Surrogate-model predictions

With estimated HSE06, we obtain for the Ga_As-P_As complex in zinc-blende GaAs (F-43m) a binding energy of the pair in charge state +1 of 0.17 eV.
With ML-estimated HSE06, we obtain for a complex of S at an O site and W in place of one Ge atom in quartz-type GeO2 an energy lowering upon pairing, S_O(0) + W_Ge(+2) → S_O–W_Ge(+2) of 0.26 eV.
Calculations on a single Co interstitial as a nearest neighbour of the W-on-Al substitution in α-Al2O3 with ML-HSE06 yield a binding energy (positive if they attract) (Fermi level at the valence band's top) of -2.86 eV.
With estimated HSE06, we obtain for I on O's site next to Na on Sn's site in rutile SnO2 a reaction energy gain for I_O(+1) + Na_Sn(-1) → I_O–Na_Sn(0) of 3.13 eV.
With ML-estimated HSE06, we obtain for a Li atom occupying a Hf site next to a missing O atom in polar orthorhombic HfO2 a binding energy of the neutral pair of 6.63 eV.
With ML-HSE06, we obtain for Be on Ga's site next to Ti on Ga's site in wurtzite GaN (P63mc) a binding energy with the Fermi level at the valence band's top of 0.18 eV.
Calculations on beryllium at a tungsten site paired with nitrogen in place of one sulfur atom in tungstenite (WS2) (P63/mmc) with ML-predicted HSE06 yield a stabilization energy of the pair in Be_W(-1) + N_S(-1) → Be_W–N_S(-2) of -0.32 eV.
With surrogate HSE06, we obtain for C on O's site next to N on O's site in litharge-type SnO a binding energy of the neutral pair of 0.98 eV.
Calculations on a Cu_i interstitial beside Mg on the B site in bulk hexagonal BN with estimated HSE06 yield a binding energy associated with Mg_B(0) + Cu_i(+1) → Mg_B–Cu_i(+1) of 2.33 eV.
With ML-HSE06, we obtain for a vacancy left by a missing O atom directly beside the Lu_Zr substitutional defect in HfZrO4 (Pc) (an ordered alloy) a complex binding energy with E_F at the conduction band's bottom of -0.21 eV.
Calculations on a single Mo atom replacing W and the Mo-on-W substitution on neighbouring sites in 2H-WSe2 with ML-predicted HSE06 yield an energy released by the reaction Mo_W(0) + Mo_W(0) → Mo_W–Mo_W(0) of -0.16 eV.
With ML-predicted HSE06, we obtain for the 1NN complex of an interstitial K atom with interstitial H in Si2N2O (Cmc21) an energy lowering upon pairing, H_i(-1) + K_i(+1) → H_i–K_i(0) of 1.54 eV.